Machine-learning estimates, not calculations

1. AlInP2(100) (P-4m2) [zincblende (110)] with a ScPd3(100) (Pm-3m) overlayer: estimated r2SCAN+rVV10 (remark: this method failed a lab check: work of separation) work of separation 2.44 J/m²
2. Cu3Au(111) (Pm-3m) with a FePt(101) (P4/mmm) overlayer: estimated r2SCAN+rVV10 work of separation 3.49 J/m²
3. GeTe(100) (Fm-3m) with a TbPO4(110) (I4_1/amd) overlayer: estimated r2SCAN+rVV10 work of separation 0.33 J/m²
4. Tc(0001) (P6_3/mmc) with a TaN(11-20) (P-62m) overlayer: estimated r2SCAN+rVV10 work of separation 3.48 J/m²
5. NdZn(111) (Pm-3m) with a Na(111) (Im-3m) overlayer: estimated r2SCAN+rVV10 work of separation 1.05 J/m²
6. CaGeN2(110) (I-42d) with a Pr2O2Te(101) (I4/mmm) overlayer: estimated r2SCAN+rVV10 work of separation 1.22 J/m²
7. MgI2(0001) (P-3m1) with a Ni3Sn4(20-1) (C2/m) overlayer: estimated r2SCAN+rVV10 (remark: this method failed a lab check: work of separation) work of separation 0.27 J/m²
8. TbZn(100) (Pm-3m) with a Cs(100) (Im-3m) overlayer: estimated r2SCAN+rVV10 work of separation 0.7 J/m²